These calculated values have been blurred a little, so none is exact.

Checked the approximate r²SCAN metastable acceptor ionization energy (0/1-) for an O atom occupying a N lattice site (O_N) in β-silicon nitride (remark: the host may rearrange around O_N(-1)) and got 3.41 eV.
The approximate r²SCAN functional places the metastable (1+/0) defect level above the top of the valence band for a vacancy–Si defect pair (Va_Ga–Si_Ga) in β-gallia (remark: the host may rearrange around Si_Ga–v_Ga(+1); Si_Ga–v_Ga can rearrange into a lower defect) at about 1.05 eV.
Approximate r²SCAN predicts the metastable (1+/0) defect level above the top of the valence band for a H–Ta defect pair (H_i–Ta_Hf) in HfO2 (hafnium dioxide) (Pca21) to be about 2.02 eV.
Applied to F on O's site next to Zn on Al's site in alpha-Al2O3 (R-3c), approximate HSE gives the metastable (1-/2-) defect level above the top of the valence band as about 6.24 eV.
The approximate HSE functional places the metastable (2+/1+) defect level above the top of the valence band for a S–O defect pair (S_N–O_N) in AlN (aluminum nitride) at about 4.58 eV.
